Estimated by a model fitted to DFT

Compound; Case; Theory; Remark; Position of the +4/+3 level above the VBM [eV]
ferroelectric orthorhombic HfO2; nearest-neighbour configuration of Zr substituting for Hf and one Mn atom in an interstitial position; ML-estimated HSE06; shallow levels aren't counted; 1.49